Values estimated by a neural network for known or invented materials:

With ML-r2SCAN+rVV10, we obtain for Bi2BAs2Au3 [R3m] a shear modulus μ of 18.6 GPa.
Calculations on tetragonal Cs3CdBr5 (cesium cadmium bromide) [I4/mcm] with ML-r2SCAN+U+rVV10 yield a shear modulus μ of 7.1 GPa.
With ML-r2SCAN+rVV10, we obtain for cubic Mg6AsPI6 [P-43m] a shear modulus μ of 12.4 GPa.
Calculations on GdNBr [I4/mmm] with ML-r2SCAN+rVV10 yield a shear modulus μ of 25.5 GPa.
Calculations on rhombohedral V3FeB4 (vanadium iron boride) [R-3] with ML-r2SCAN meta-GGA yield a shear modulus μ of 217 GPa.
With ML-r2SCAN+rVV10, we obtain for triclinic SrMgSb8 (strontium magnesium antimonide) [P-1] a shear modulus μ of 17.2 GPa.
With ML-r2SCAN meta-GGA, we obtain for triclinic KC4O4N3H2 [P-1] a shear modulus μ of 8.5 GPa.
Calculations on cubic LuRePN [F-43m] with ML-DFT (PBEsol) yield a shear modulus μ of 75 GPa.
With ML-r2SCAN meta-GGA, we obtain for Ta2CTeSe [P3m1] a shear modulus μ of 38.1 GPa.
Calculations on monoclinic FeGa8(AsO4)9 [C2] with ML-r2SCAN+U yield a shear modulus μ of 24.2 GPa.
With ML-r2SCAN meta-GGA, we obtain for Ba5Ge2Bi [I4/mcm] a shear modulus μ of 16.7 GPa.
Calculations on monoclinic K2Mg3S4 (potassium magnesium sulfide) [C2/c] with ML-r2SCAN+rVV10 yield a shear modulus μ of 16.2 GPa.